| Formula | Space group | Case | Functional | Remark | Result |
|---|---|---|---|---|---|
| ScZn2AsN4 | I-4 | - | ML-HSE06 with spin-orbit coupling where it matters, over all directions | - | effective mass of electrons 0.34 m₀ |
| I4/mmm ZrH2(101) on Pnma Ir2Si(100) | - | - | ML-r2SCAN+rVV10 | this method failed a lab check | W_sep 3.91 J m-2 |
| Al0.375Ga0.625As0.9375P0.0625/AlSb interface, pseudomorphic on Ga0.125Al0.875As(001) | - | - | ML-HSE06 with spin–orbit coupling | this method failed a lab check | CBM of AlSb relative to Al0.375Ga0.625As0.9375P0.0625 -0.29 eV |
| NiIn2TiO6 | R3 | neutral Ni vacancy, Ni-rich | ML-r2SCAN+U | - | formation energy 4.90 eV |
| Sc3CaB24 | P4/mmm | - | ML-DFT (r2SCAN) | - | plasma frequency 3.56 eV |
| Th2TiN | Immm | N migration by the interstitial mechanism, path: the easiest | ML-r2SCAN on a learned potential's paths | - | migration barrier Em 1.14 eV |
| Cu(001)/BeO(10−10) | - | - | ML-r2SCAN+rVV10 with HSE06 band edges | - | Schottky barrier Φn 5.17 eV |
| P63mc CdBr2(0001) [4H polytype] on Pnnm In4Te3(010) | - | - | ML-r2SCAN+rVV10 with HSE06 band edges | - | VBM of CdBr2 relative to In4Te3 -3.46 eV |
| amorphous Zn40Ti37W23 oxide | - | - | ML-r2SCAN+rVV10 | a learned potential made the glass | formation energy per atom -2.47 eV per atom |
| P-3m1 Rb2PtC2(10-10)/F-43m InAs(110) interface | - | - | ML-r2SCAN+rVV10 with HSE06 band edges | - | VBM of Rb2PtC2 relative to InAs 0.98 eV |
| Sb3Au/amorphous ZrO2 stack, with 7 interfacial O atoms per nm² | - | - | ML-DFT (r2SCAN) | a learned potential made the glass; this method failed a lab check | Φm,eff 5.16 eV |
| amorphous silicon aluminum titanium boron oxide (Al/(Si+Al+Ti+B) = 0.32, Ti/(Si+Al+Ti+B) = 0.13, B/(Si+Al+Ti+B) = 0.11) | - | - | ML-r2SCAN with HSE06's shift | a learned potential made the glass; this method failed a lab check | predicted Eg (Tauc) 4.52 eV |
| Ta3W | P4/mmm | - | ML-DFT (r2SCAN) | - | elastic shear modulus 67 GPa |
| Si0.875Sn0.125/Ge0.9375Sn0.0625 on Ge(110) | - | - | ML-HSE06 with spin–orbit coupling | this method failed a lab check | CBM of Ge0.9375Sn0.0625 relative to Si0.875Sn0.125 0.22 eV |
| S8MnPd7O24 | Pm-3m | - | ML-r2SCAN+U | - | E_f -0.99 eV per atom |
| amorphous aluminum hafnium zirconium titanium oxide (Hf/(Al+Hf+Zr+Ti) = 0.22, Zr/(Al+Hf+Zr+Ti) = 0.2, Ti/(Al+Hf+Zr+Ti) = 0.17) | - | - | ML-DFT (r2SCAN) | a learned potential made the glass | static k value 16.8 |
| In0.625Al0.375As/MgSe interface, pseudomorphic on InP(110) | - | - | ML-HSE06 with spin–orbit coupling | this method failed a lab check | VBM of In0.625Al0.375As relative to MgSe 1.83 eV |
| Cd in W at 500 K | - | - | ML-DFT (r2SCAN) | - | segregation free energy at grain boundaries (ΔF_seg) -1.46 eV |
| TiCaTeO6 | P312 | Cl at the O position (Cl_{O}) | ML-r2SCAN with HSE06 band edges | further charges may be stable | E(0/-) - E_VBM 3.58 eV |
| CaTiO3/NaSbO3 interface, pseudomorphic on K0.5Na0.5Ta0.75Nb0.25O3(001) | - | - | an ML model of a dielectric-dependent hybrid with spin–orbit coupling | this method failed a lab check | VBM of CaTiO3 relative to NaSbO3 0.78 eV |
| F-43m GaSb(110)/P4mm BaTiO3(100) interface | - | - | ML-r2SCAN+rVV10 with HSE06 band edges | - | VBM of GaSb relative to BaTiO3 2.99 eV |
| Zr8Si12SbC5(111) | Fm-3m | - | ML-RPBE | - | energy of hydrogen adsorption with the revised Perdew–Burke–Ernzerhof (RPBE) functional -0.54 eV |
| Ni4Ti21Ca3P32 | I-43d | - | ML-r2SCAN+rVV10 | - | predicted E_gap 0.00 eV |
| PtNiGaAl(110) | Pmm2 | - | ML-DFT (r2SCAN) | - | ΔE_H* (r2SCAN) -0.37 eV |